{"formula": "amorphous Si36Te35Se19Sb7Ge3", "xc": "ML-r2SCAN+D3", "remark": "a learned potential made the glass", "predicted band gap excluding tail states [eV]": 1.48}
{"formula": "amorphous Ga25S75", "xc": "ML-HSE06 hybrid DFT", "remark": "a learned potential made the glass", "predicted band gap excluding tail states [eV]": 2.40}